Machine-learning estimates, not calculations

A single Cu interstitial with Fe on the Hf sublattice as its nearest neighbour in monoclinic HfO2 was studied in ML-predicted HSE06, where its complex binding energy with E_F at mid-gap equals 1.02 eV.